These calculated values have been blurred a little, so none is exact.

If approximate r2SCAN+rVV10 with HSE06 band edges is used for LaOCl on Mo0.25W0.75Te2 (remark: this method failed a lab check: barrier for holes), the resulting VBO (Mo0.25W0.75Te2 relative to LaOCl) is about 3.5 eV.
The predicted binding energy of the complex (neutral pair from neutral constituents, positive = bound) for Ga on Si's site next to vanadium (V, which isn't a vacancy) on Si's site in 4H-SiC (P63mc), using approximate HSE06 hybrid DFT, is 1.65 eV.
This section concerns the Zn-H pair (Zn(Ga)–H(i)) in zinc-blende gallium(III) arsenide (remark: at or just beyond a band edge in HSE06), whose (0/2-) level relative to the valence band maximum in approximate HSE06 hybrid DFT is about 1.44 eV.
The approximate r2SCAN meta-GGA three-dimensional migration energy for vacancy-assisted diffusion of substitutional S on P sites in indium(III) phosphide (F-43m, no. 216, zinc-blende, q=0) is about 1.71 eV.
For the binding energy of the complex (neutral pair from neutral constituents, positive = bound) for the Si-Sr pair (Si(Zr)–Sr(Zr)) in m-zirconium dioxide (remark: the host may rearrange around Si_Zr–Sr_Zr(0); the host may rearrange around Sr_Zr(0)), the approximate HSE06 hybrid DFT value is 1.4 eV.
The value we adopt for the approximate r2SCAN meta-GGA Em in the (0 1 0) plane (upper bound) of migration of the Cr interstitial in hafnia (Pca21, no. 29, polar orthorhombic, q=0, unpaired electrons: 2) (remark: If the spin changes on the way, to 4 unpaired electrons, the barrier in r2SCAN could be as low as 1.75 eV; If the spin changes on the way, to 4 unpaired electrons, the barrier in HSE06 could be as low as 1.60 eV) is about 2.4 eV.
